Estimated by a model fitted to DFT

According to ML-predicted r2SCAN+rVV10, the mullite-type Bi$_2$Al$_4$O$_9$(010)/rock-salt KH(110) interface has a work of interfacial separation of 0.6 J m-2.
At the ML-predicted r2SCAN+rVV10 level, the α-MoGe$_2$(101)/fcc Ni(100) interface shows a work of interfacial separation of 3.9 J m-2.
At the ML-predicted r2SCAN+rVV10 level, the B2 TbMg(111)/orthorhombic CaTi$_2$O$_4$(001) interface shows a work of interfacial separation of 2.2 J m-2.
At the ML-predicted r2SCAN+rVV10 level, the Sr(001)/TiO2-terminated cubic perovskite-type SrTiO$_3$(001) interface (remark: this method failed a lab check: a work of adhesion's change between two substrates) shows a work of separation (WoS) of 1.9 J m-2.
At the ML-predicted r2SCAN+rVV10 level, the fcc Au(111)/tetragonal Bi$_2$OS$_2$(001) interface (remark: this method failed a lab check: work of separation) shows a work of interfacial separation of 0.7 J m-2.
At the ML-predicted r2SCAN+rVV10 level, Pmmn Cu3Sn(100) on R-3 CrBr3(0001) (remark: this method failed a lab check: work of separation) shows a work of interfacial separation of 0.3 J m-2.
According to ML-predicted r2SCAN+rVV10, the Ir(001)/anti-CdI2-type Nb$_2$C(0001) interface (remark: this method has passed no lab check, and failed one on pairs that react) has a work of separation (WoS) of 7 J m-2.
At the ML-predicted r2SCAN+rVV10 level, P6/mmm TaB2(0001) on Fm-3m K2S(111) (remark: this method failed a lab check: work of separation) shows a work of interfacial separation of 0.5 J m-2.
At the ML-predicted r2SCAN+rVV10 level, P6/mmm NdGa2(10-11) on P63/mmc Lu(0001) shows a work of interfacial separation of 2.6 J m-2.
According to ML-predicted r2SCAN+rVV10, Cmcm TiSi2(021) on Immm Nb3B4(001) has a work of interfacial separation of 3.9 J m-2.
At the ML-predicted r2SCAN+rVV10 level, the orthorhombic ZrSi(010)/tetragonal Zr$_3$Ge(100) interface shows a work of interfacial separation of 3.1 J m-2.
According to ML-predicted r2SCAN+rVV10, the cubic ZrIr$_3$(110)/body-centered tetragonal In(110) interface has a work of interfacial separation of 3.6 J m-2.